crystal & space group & theory & imaginary part of the interband dielectric function at 1.5 eV \\
\hline
tetragonal Zn$_2$AgCa$_5$ & I4/mcm, #140 & ML-DFT-r2SCAN & 13.6 \\
orthorhombic Hg$_2$Nb$_2$CeRb$_2$O$_9$ & Cmcm, #63 & ML-DFT-r2SCAN & 0.403 \\
orthorhombic Y$_5$Ge$_2$B$_2$ & Cmce, #64 & ML-r2SCAN+rVV10 & 17.9 \\
monoclinic RuHf$_2$Ge & P2$_1$/m, #11 & ML-DFT-r2SCAN & 25.9 \\